Estimated by a model fitted to DFT

Crystal	Functional	Remark	Work of separation [J/m²]
cubic SrTiO3(110) with a rhombohedral LiPb(01-12) overlayer	estimated r²SCAN+rVV10	this method failed a lab check: work of separation	1
cubic Laves phase MgCu2(111) with a cubic YSb(100) overlayer	estimated r²SCAN+rVV10	-	1.8
Pm-3m BaNbO3(100) on C2/c LiTa3O8(110)	estimated r²SCAN+rVV10	this method failed a lab check: work of separation	1.2
P4/mmm MnIr(110) on Fm-3m LiF(100)	estimated r²SCAN+rVV10	this method failed a lab check: work of separation	0.5
Ta(110)–TiSi2(010) (C49 structure) interface	estimated r²SCAN+rVV10	this method has passed no lab check, and failed one on pairs that react	4.3
hexagonal NbSi2(0001) with a hexagonal LiPd(0001) overlayer	estimated r²SCAN+rVV10	-	3.7
P-3m1 MgBe2N2(0001) on P-3m1 La2O3(0001)	estimated r²SCAN+rVV10	-	0.9
cubic La(100) with a C49 ZrSi2(021) overlayer	estimated r²SCAN+rVV10	-	2.8
P63/mmc Os(10-11) on Pm-3m HfIr3(111)	estimated r²SCAN+rVV10	-	6.2
tetragonal V8N(100) with a β-DyH2(110) overlayer	estimated r²SCAN+rVV10	-	2.5
polar orthorhombic ZrO2(100) with an orthorhombic Ti6Ge5(010) overlayer	estimated r²SCAN+rVV10	this method failed a lab check: work of separation	1.8
m-LaVO4(010) with a rhombohedral NaRhO2(10-14) overlayer	estimated r²SCAN+rVV10	-	0.8